Estimates from a network trained on simulations for materials that may not exist

BaAu on an Al2O3 substrate by ML-DFT-r2SCAN (remark: a learned potential made the glass; this method failed a lab check) -> metal gate effective work function 3.27 eV
amorphous As18Si8Se74 by ML-r²SCAN+D3 (remark: a learned potential made the glass) -> ΔE_form -0.07 eV/atom
rhombohedral RhGa3MnSc3 [R3m, rhombohedral] by ML-DFT-r2SCAN -> enthalpy of formation -0.67 eV/atom
BaIn2(P2O7)2 [P-1] by ML-DFT-HSE06 -> high-frequency dielectric constant 2.66
film of YNi on GaN (000-1) by ML-r²SCAN with HSE06 band edges (remark: this method failed a lab check) -> n-type SBH 0.46 eV
tetragonal ZnHgTe2 [P-4m2, tetragonal], migration of the Te vacancy, ion charge: -2, path: the easiest by ML-r²SCAN+rVV10 on a learned potential's paths -> barrier height for migration 1.11 eV
MgCO3 [R-3c], interstitial Cu, in the growth that favours it most by ML-r²SCAN with HSE06 band edges (remark: further charges may be stable) -> defect formation energy E^f for a mid-gap Fermi level 4.29 eV
monoclinic ZnRu4Zr3 [Pc, monoclinic] by ML-DFT-r2SCAN -> predicted electronic band gap 0.00 eV
orthorhombic VAu4Ge7 [Cccm, orthorhombic], (011)-oriented surface by ML-DFT-r2SCAN -> surface energy 0.66 J/m²
tetragonal Hg2AgZr5 [P42/mcm, tetragonal] by ML-DFT-r2SCAN -> incompressibility 109 GPa
tetragonal YAsO4 [I41md, tetragonal] by ML-r²SCAN+rVV10, averaged at 300 K -> average effective mass of holes 2.16 m₀
tetragonal GaNaSi [I41md, tetragonal] by ML-r²SCAN+rVV10 -> incompressibility 48.9 GPa
Ge–B–La–O glass (21.1 at.% Ge, 11.8 at.% B, 2.9 at.% La and 64.2 at.% O) by ML-r²SCAN+rVV10 (remark: a learned potential made the glass) -> modulus of elasticity 46.3 GPa
Ba (110) on top of VB (101) by ML-r²SCAN+rVV10 (remark: this method failed a lab check) -> work of separation (WoS) 1.99 J/m²
Tl(0001) on ZnO(11−20) (wurtzite structure) by ML-r²SCAN+rVV10 (remark: this method failed a lab check) -> work of separation (WoS) 0.75 J/m²
Zn–Ge–W–O glass (23.6 at.% Zn, 10.2 at.% Ge, 5.5 at.% W and 60.6 at.% O) by ML-r²SCAN with HSE06's shift (remark: a learned potential made the glass; this method failed a lab check) -> predicted Tauc optical gap 3.79 eV
orthorhombic Te2SeO7 [Pmn21, orthorhombic], (100)-oriented surface, from the bulk band edges by ML-r²SCAN+rVV10 -> ionization energy 7.33 eV
tetragonal Li2N4H12SO4 [P-421c, tetragonal] by ML-r²SCAN+rVV10 (remark: without LO-TO splitting) -> highest-frequency Γ mode without LO–TO splitting 3692 1/cm
monoclinic Ga12AlB3N16 [P21, monoclinic] by an ML model of a calculation of effective masses (r²SCAN on HSE06's structure, without spin-orbit coupling) -> average effective mass of holes 1.68 m₀
monoclinic Na3BP2 [P21/c, monoclinic], point defect O_P, growth conditions giving the lowest defect formation energy by ML-r²SCAN with HSE06 band edges (remark: further charges may be stable) -> defect formation energy E^f for a mid-gap Fermi level 1.30 eV
film of MoAl5 on CdS (10-10) by ML-r²SCAN with HSE06 band edges (remark: this method failed a lab check) -> n-type SBH -0.02 eV
monoclinic TlIn3S8H5F [Cm, monoclinic] by ML-HSE06+D3 -> enthalpy of formation -0.58 eV/atom
Al2In4S9 [P-3c1] by ML-DFT-r2SCAN -> hole effective mass m_p* 1.22 m₀
tetragonal FeCu2SiSe4 [I-42m, tetragonal], point defect Fe_Cu by ML-DFT-HSE06 (remark: further charges may be stable) -> charge-state transition level (0/+1) referenced to the VBM 1.07 eV